Approximate values from a learned model for materials that may not exist (not simulated directly).

Within ML-r²SCAN, Ca2YFe6P6 [I4/mmm] is found to have a bulk modulus of 78 GPa.

Within ML-HSE06, monoclinic Au2Ag2NiZn2 [Pm] is found to have an estimated band gap of 0.00 eV.

amorphous 52SiO2–26TiO2–22GeO2 (mol%) was studied in ML-r²SCAN+rVV10 (remark: a learned potential made the glass), where its density equals 2.82 g/cm³.

Within ML-r²SCAN+rVV10, trigonal Cd2Sr4As2Se3(01-17) [P-3m1] is found to have a surface energy of 0.66 J/m².

Within ML-r²SCAN, quasi-harmonic to first order, tetragonal Al3Zn2Si [P4mm] is found to have a mean linear thermal expansion at 300 K by r2SCAN of 19.2 10⁻⁶/K.

Within ML-DD-r²SCANH, Sr8Mg8Si7SnS4O28 [Cmcm] is found to have an estimated band gap of 5.94 eV.

Within ML-HSE06, CaMgAlAsN4 [P63mc] is found to have an estimated band gap of 3.41 eV.

monoclinic In12H16C8I15N11 [P21/c] was studied in ML-HSE06, where its estimated band gap equals 2.31 eV.

Within ML-r²SCAN, monoclinic HfSrGeO5 [C2/c] is found to have an electronic permittivity of 3.51.

monoclinic CrPrO4F [C2/m] was studied in ML-r²SCAN, where its hole mass equals 6.5 m_e.

Within ML-r²SCAN+rVV10, orthorhombic MnB18H24C6N2O8 [Cmcm] is found to have an energy of formation of -0.68 eV per atom.

the interface of Si with Ga0.125Al0.875As, (001) orientation, at the in-plane lattice constant of InAs was studied in ML-HSE06 + spin-orbit coupling (remark: this method failed a lab check), where its hole barrier from the first layer into the second equals 0.39 eV.

Mg5Ga2 on O-terminated diamond(001) was studied in ML-r²SCAN, where its interface energy equals -4.35 J/m².

Within ML-PBEsol, hexagonal Pd2B3 [P63/mmc] is found to have a resistivity at 300 K of 16.3 μΩ cm.

the cubic LiI(100)/orthorhombic RbO(011) interface was studied in ML-r²SCAN+rVV10 with HSE06 band edges, where its valence offset (film less substrate) equals -3.25 eV.

tetragonal ordered Al0.25In0.75PaO4(112) [P-4m2] was studied in ML-r²SCAN, where its ionization potential equals 6.77 eV.

Within ML-r²SCAN, the (110) surface of ZnSnSb2 [I-42d] is found to have an ionization potential of 4.71 eV.

Within ML-r²SCAN+U+rVV10, LiAgCoBr4 [I-4] is found to have a mean electron mass of 19.8 electron masses.

rhombohedral ScAcN(01-12) [R-3m] was studied in ML-r²SCAN+rVV10, where its surface energy equals 0.98 J/m².

A neutral Se vacancy in Ca8Cd7Ga6Sb11Se12 [P-3m1] (Se-rich) was studied in ML-r²SCAN, where its defect formation energy equals 4.28 eV.

a Ni2In/CdS(10-10) Schottky contact was studied in ML-r²SCAN, where its interface energy equals 0.29 J/m².

the crystalline Hf3ZrC4–amorphous Al2O3 interface was studied in ML-r²SCAN (remark: a learned potential made the glass), where its unrelaxed work of separation equals 1.49 J/m².

Within ML-PBEsol, CrAl3Ge3 [R3m] is found to have a bulk modulus of 83 GPa.

amorphous 33.1Al2O3–24.6Sc2O3–30.5TiO2–11.9Ta2O5 (mol%) was studied in ML-r²SCAN (remark: a learned potential made the glass), where its formation energy equals -3.19 eV/atom.

Within ML-HSE06, O_i in monoclinic Ti5RaO11 [P21/c] (remark: further charges may be stable) is found to have a transition level above valence band (+1/0) of 1.40 eV.

Within ML-r²SCAN+rVV10, orthorhombic FeAl3Si2(001) grown on cubic Ge(100) (remark: this method failed a lab check) is found to have a work of separation of 2.26 J/m².

the amorphous Nb0.9P0.1O2.4–GaN interface was studied in ML-r²SCAN with hybrid band edges (remark: a learned potential made the glass; this method failed a lab check), where its electron barrier equals 0.84 eV.

Within ML-r²SCAN, orthorhombic AlMgSbS [Pca21] is found to have a shear modulus of 24.3 GPa.

Within ML-DD-RSH-CAM, C_Sn in tetragonal Sn2PtRuTa2 [I-42d] (remark: further charges may be stable) is found to have a transition level above valence band (0/-1) of 0.99 eV.

A dilute La solute in Hf [P63/mmc] was studied in ML-r²SCAN, where its heat of solution from its element equals 1.15 eV.

tetragonal Rh4SrAs3 [P4/mmm] was studied in ML-r²SCAN, where its energy of formation equals -0.74 eV per atom.

Si18H30N4O8S2 [P-1] was studied in ML-r²SCAN+rVV10, where its mean electron mass equals 3.3 electron masses.